Crystal	Symmetry	Method	Distance to the next valence band [eV]
B2Si2O7	C2/c	ML-DFT (r2SCAN)	0.008
LaGaRh2S6	P21/m	ML-DFT (r2SCAN)	0.097
CeTiSnO6	P42nm	ML-DFT (r2SCAN)	0.106
Ba2CaSb2	P-3m1	ML-r2SCAN+rVV10	0.957
Li4Zn5P4O16	P42/mnm	ML-DFT (r2SCAN)	0.002
HfHTeCl	R3m	ML-r2SCAN+rVV10	0.408
Mg2LaTaO6	C2/m	ML-DFT (r2SCAN)	0.169
C4H12P10S8	P-1	ML-r2SCAN+rVV10	0.025
Ho6Si3Se2S12O	P1	ML-DFT (r2SCAN)	0.013
Sr2MgSbAs	Cmc21	ML-r2SCAN+rVV10	0.041
Cs5Y3Te9	Pnma	ML-DFT (r2SCAN)	0.002
C3H5ClCu2Te4S	C2/c	ML-r2SCAN+rVV10	0.002
In2Ga5BF22	P-1	ML-DFT (r2SCAN)	1.840
Li2CdCl4	Imma	ML-DFT (r2SCAN)	0.004
Bi2(SeO4)3	R-3	ML-DFT (r2SCAN)	0.015
Ag2TiMoO6	R3	ML-DFT (r2SCAN)	0.017